Machine-learning estimates, not calculations

Calculations on a hexagonal SrIn<sub>2</sub>P<sub>2</sub> (0001)/cubic Na<sub>2</sub>Se (111) junction with estimated r2SCAN+rVV10 yield an interfacial work of separation of 0.43 J/m².
Calculations on a cubic La (111)/cubic BaF<sub>2</sub> (111) junction with estimated r2SCAN+rVV10 (remark: this method failed a lab check: work of separation) yield an interfacial work of separation of 0.66 J/m².
Calculations on P63/mmc V2AlC(0001) on P4/nmm Ta2Se(001) with estimated r2SCAN+rVV10 yield an interfacial work of separation of 2.18 J/m².
Calculations on a cubic ScSb (100)/hexagonal Mo<sub>2</sub>GaC (10-12) junction with estimated r2SCAN+rVV10 yield an interfacial work of separation of 1.83 J/m².
Calculations on an orthorhombic ScGe (010)/rhombohedral BiI<sub>3</sub> (0001) junction with estimated r2SCAN+rVV10 (remark: this method failed a lab check: work of separation) yield an interfacial work of separation of 0.72 J/m².
Calculations on a monoclinic Pt<sub>3</sub>Si (11-1)/delafossite PtCoO<sub>2</sub> (01-12) junction with estimated r2SCAN+rVV10 yield an interfacial work of separation of 2.23 J/m².
With estimated r2SCAN+rVV10, we obtain for a tetragonal Pt<sub>2</sub>Si (100)/tetragonal Si<sub>3</sub>Ge (110) [diamond structure (100)] junction (remark: this method failed a lab check: work of separation) an interfacial work of separation of 2.59 J/m².
With estimated r2SCAN+rVV10, we obtain for a MgCu2-type NdPt<sub>2</sub> (110)/cubic ZnSe (110) junction (remark: this method failed a lab check: work of separation) an interfacial work of separation of 1.49 J/m².
With estimated r2SCAN+rVV10, we obtain for a cubic CsCl (100)/cubic Mg<sub>3</sub>NF<sub>3</sub> (100) junction an interfacial work of separation of 0.51 J/m².
Calculations on a rhombohedral KSmS<sub>2</sub> (10-14)/monoclinic NdSe<sub>2</sub> (100) junction with estimated r2SCAN+rVV10 yield an interfacial work of separation of 0.96 J/m².
With estimated r2SCAN+rVV10, we obtain for an orthorhombic NbB (010)/tetragonal KInTe<sub>2</sub> (110) junction (remark: this method failed a lab check: work of separation) an interfacial work of separation of 2.15 J/m².
Calculations on a tetragonal Pd<sub>4</sub>S (110)/FeB-type ZrGe (010) junction with estimated r2SCAN+rVV10 yield an interfacial work of separation of 4.31 J/m².
With estimated r2SCAN+rVV10, we obtain for a CrSi2-type TaGe<sub>2</sub> (10-11)/hexagonal Zr (10-10) junction an interfacial work of separation of 3.81 J/m².
Calculations on an A15 Nb<sub>3</sub>Te (111)/hexagonal LiPd (0001) junction with estimated r2SCAN+rVV10 yield an interfacial work of separation of 3.56 J/m².
Calculations on a cubic ScAl<sub>3</sub> (110)/cubic CoGa (110) junction with estimated r2SCAN+rVV10 yield an interfacial work of separation of 3.3 J/m².
With estimated r2SCAN+rVV10, we obtain for the ZrS3 (001)/K2PtCl4 (201) interface an interfacial work of separation of 0.18 J/m².